# Surrogate-model predictions for real and hypothetical materials (not simulated directly)

Within ML-r2SCAN+rVV10, BiOCl(001) [P4/nmm] on ZnTe(110) [F-43m], coincidence cell 2 (remark: this method failed a lab check) is found to have a work of separation of 0.17 J/m². MgCl2(0001) [P-3m1] on Ge(110) [Fd-3m], coincidence cell 2 was studied in ML-r2SCAN+rVV10 (remark: this method failed a lab check), where its work of separation equals 0.16 J/m². Within ML-r2SCAN+rVV10, BaTiO3(11-20) [R3m] on SrF2(110) [Fm-3m] (remark: this method failed a lab check) is found to have a work of separation of 0.97 J/m². Within ML-r2SCAN+rVV10, P63mc BeO(10-10) on P6322 SrTa4O11(11-22) (remark: this method failed a lab check) is found to have a work of separation of 1.23 J/m².